Estimated by a model fitted to DFT

## V6Si5(010)/NbRu(101) junction
ML-estimated r2SCAN+rVV10 results
work per unit area to separate the interface into two free surfaces: 4.69 J m-2